Learned estimates of DFT results for possibly hypothetical materials.

ML-r²SCAN+rVV10 shifted to the HSE06 gap run on Ge9 H14 N4 S1 (space group #2) finished: onset of direct absorption at 10 per μm = 3.58 eV
ML-r²SCAN+rVV10 shifted to the HSE06 gap run on As1 Ba1 Cs1 S4 (space group #11) finished: onset of direct absorption at 10 per μm = 3.94 eV
ML-r²SCAN+rVV10 shifted to the HSE06 gap run on As2 Mg2 O5 (space group #2) finished: onset of direct absorption at 10 per μm = 5.10 eV
ML-r²SCAN+rVV10 shifted to the HSE06 gap run on Al1 Br3 I1 Li1 (space group #1) finished: onset of direct absorption at 10 per μm = 6.06 eV